Estimates for ideal, clean interfaces

Crystal; Method; Remark; Work of separation [J/m²]
Cu (001) on top of Mo-terminated CuAl2-type Mo2B (001); estimated r²SCAN+rVV10; this method has passed no lab check, and failed one on pairs that react; 3.95
RhF3 (01-12) (R-3c) with a Mo3Te4 (10-11) (R-3) overlayer; estimated r²SCAN+rVV10; this method failed a lab check: work of separation; 1.11
Pm-3n V3Ge(100) on Fm-3m Co(111); estimated r²SCAN+rVV10; -; 4.32
F-43m ZnTe(111)B on F-43m InP(111)A; estimated r²SCAN+rVV10; -; 1.55